# A fitted model's guesses for possibly hypothetical materials (not first-principles results)

Calculations on non-crystalline Si–Sb–Se–S (18 at.% Si, 13 at.% Sb, 8 at.% Se and 61 at.% S) with ML-r²SCAN+D3 (remark: a learned potential made the glass) yield an estimated gap without tail states of 2.25 eV.
Calculations on tetragonal ZnRuNi$_{2}$N in P4/mmm with ML-GGA-PBEsol yield a phonon-limited resistivity at 300 K of 30.2 μΩ cm.
With ML-r²SCAN+rVV10, without spin-orbit coupling, averaged at 300 K, over all directions, we obtain for GdFeO3-type VYO$_{3}$ a mean hole mass of 6.4 mₑ.
With ML-r²SCAN+rVV10 with HSE06 band edges, we obtain for I4/mmm In(101) on Fm-3m BaS(100), fit 2 (remark: this method failed a lab check) an electron barrier of 0.72 eV.
With ML-r²SCAN+rVV10 with HSE06 band edges, we obtain for single-layer WSi$_{2}$N$_{4}$ on a WSi$_{2}$ (110) electrode (remark: this method failed a lab check) an electron barrier of 0.98 eV.
With ML-r²SCAN with HSE06's shift, we obtain for non-crystalline Ta$_{0.64}$Si$_{0.22}$Zn$_{0.14}$O$_{x}$ (remark: a learned potential made the glass; this method failed a lab check) an estimated Tauc gap of 4.86 eV.
Calculations on monoclinic Be$_{2}$O$_{5}$Cl in C2 with ML-HSE06, on the structure from r²SCANh yield an electronic permittivity in HSE06 of 2.36.
Calculations on monoclinic V$_{3}$MnO$_{8}$ in Cm with ML-HSE06 yield an estimated band gap of 0.98 eV.
Calculations on non-crystalline tin gallium indium oxide (Sn$_{0.44}$Ga$_{0.33}$In$_{0.23}$O$_{1.72}$) with ML-r²SCAN (remark: a learned potential made the glass) yield a static dielectric constant of 14.2.
Calculations on a Se-on-Hg antisite defect in monoclinic HgMg$_{2}$Se$_{3}$ in Cc (under the most favorable growth conditions for the defect) with ML-r²SCAN+rVV10 with HSE06 band edges (remark: further charges may be stable) yield a formation energy with Fermi level in mid gap of 1.70 eV.
Calculations on Be2NdSi2 in P4mm with ML-r²SCAN (remark: 4f levels left out) yield an estimated band gap of 0.00 eV.
With ML-HSE06, we obtain for Ge-site Sb in tetragonal CdGeN$_{2}$ in I$\bar{4}$2d (remark: further charges may be stable) a transition level above valence band (+1/0) of 2.03 eV.
With an ML model of a dielectric-dependent hybrid+SOC, we obtain for the CaSnO$_{3}$/PbZr$_{x}$Sn$_{1-x}$O$_{3}$ (x = 0.5) heterojunction on SrTiO$_{3}$(001) (remark: this method failed a lab check) a hole barrier from the first layer into the second of -1.44 eV.
With ML-GGA-PBEsol, we obtain for rhombohedral Mo$_{6}$CaS$_{8}$ (0001) in R$\bar{3}$ a surface energy of 0.61 J/m².
With ML-r²SCAN with HSE06 band edges, we obtain for a Rh monovacancy in trigonal RhBaAsO$_{6}$ in P312 (under the most favorable growth conditions for the defect) (remark: further charges may be stable) a formation energy with Fermi level in mid gap of 4.32 eV.
With ML-r²SCAN, we obtain for triclinic Ta$_{7}$RuLa$_{8}$O$_{31}$Cl (1$\bar{1}$0) in P1 a surface energy of 1.07 J/m².
With ML-r²SCAN, we obtain for the Pt_Ge–Ge_Pt double antisite in tetragonal PtZnGe$_{3}$ in I4mm (charge: 0) an energy to exchange two nearby atoms of 0.96 eV.
Calculations on R-3m SrCN2(01-12) on Pca21 ZrO2(110) with ML-r²SCAN+rVV10 with HSE06 band edges yield a valence offset (film less substrate) of 1.11 eV.
With ML-r²SCAN+rVV10, we obtain for triclinic Pb$_{2}$BrF$_{2}$ in P$\bar{1}$ a formation energy of -1.87 eV per atom.
Calculations on triclinic Ag$_{9}$Co$_{4}$Ca$_{2}$F$_{25}$ in P$\bar{1}$ with ML-r²SCAN+U yield a bulk modulus of 65 GPa.
With ML-r²SCAN+rVV10, we obtain for non-crystalline W$_{0.53}$Ge$_{0.25}$Sn$_{0.22}$O$_{x}$ (remark: a learned potential made the glass) a formation energy of -2.00 eV/atom.
Calculations on crystalline Ti on amorphous HfSiO4 with ML-r²SCAN (remark: a learned potential made the glass; this method failed a lab check) yield an effective work function of 3.92 eV.
Calculations on orthorhombic Y$_{2}$Sr$_{5}$Ba$_{5}$Ge$_{6}$ in Imm2 with ML-GGA-PBEsol yield a shear modulus of 17.3 GPa.
Calculations on orthorhombic IrYAs in Pbca with ML-r²SCAN yield a formation energy of -1.13 eV per atom.
Calculations on orthorhombic ZnCu$_{5}$Sc$_{6}$ (131) in Cmmm with ML-r²SCAN yield a work function of 3.62 eV.
With ML-r²SCAN+rVV10, we obtain for cubic BaO (100) on a cubic CdF$_{2}$ (110) substrate, coincidence cell 3 (remark: this method failed a lab check) a work of separation of 1.14 J/m².
Calculations on non-crystalline B$_{0.75}$Si$_{0.15}$Y$_{0.1}$O$_{x}$ with ML-r²SCAN with HSE06's shift (remark: a learned potential made the glass; this method failed a lab check) yield an estimated Tauc gap of 7.10 eV.
Calculations on the V$_{3}$Rh/3C-SiC (110) interface with ML-r²SCAN with HSE06 band edges (remark: this method failed a lab check) yield an electron barrier of 0.42 eV.
With ML-r²SCAN, we obtain for the (30-31) surface of TiTa3N4 in P-6m2 a work function of 3.96 eV.
Calculations on rhombohedral Be$_{7}$ScY in R$\bar{3}$m with ML-r²SCAN yield a formation energy of -0.15 eV per atom.
Calculations on amorphous Ti37Al36Sb20Ta7 oxide with ML-HSE06 (remark: a learned potential made the glass) yield an estimated gap with tail states of 4.19 eV.
With ML-r²SCAN, we obtain for monoclinic GaSc$_{2}$Y$_{5}$Ge in Cm a shear modulus of 31.3 GPa.